Estimates, from a fitted model

The ML-estimated modulus of elasticity of Pt2Zr is close to 241 GPa. The ML-estimated modulus of elasticity of Cr3Nb5Gd6O26 is close to 180 GPa. The ML-estimated modulus of elasticity of Ga0.99Ni0.01 is close to 89 GPa.